Estimated by a model fitted to DFT

ML-estimated r²SCAN+rVV10 run on NbB2(0001) with a Zr3Ge(100) overlayer finished: ideal work of separation = 5.28 J m-2
ML-estimated r²SCAN+rVV10 run on VRh3(110) with a Fe(110) overlayer finished: ideal work of separation = 4.78 J m-2
ML-estimated r²SCAN+rVV10 run on Ga2AsP(001) [zincblende (100)] with a TmOI(001) overlayer finished: ideal work of separation = 0.38 J m-2
ML-estimated r²SCAN+rVV10 run on Pm-3m YPt3(111) on Pnma PtSi(011) finished: ideal work of separation = 3.15 J m-2
ML-estimated r²SCAN+rVV10 run on Sn(101) with an Ac(110) overlayer finished: ideal work of separation = 2.18 J m-2
ML-estimated r²SCAN+rVV10 run on P6/mmm LaZn5(11-21) on I4/mmm Sr4P2O(001) (remark: this method failed a lab check: work of separation) finished: ideal work of separation = 1.45 J m-2
ML-estimated r²SCAN+rVV10 run on Nb(110) with a W2C(111) overlayer finished: ideal work of separation = 4.71 J m-2
ML-estimated r²SCAN+rVV10 run on bcc W(100) with a HgIn(01-12) overlayer finished: ideal work of separation = 2.94 J m-2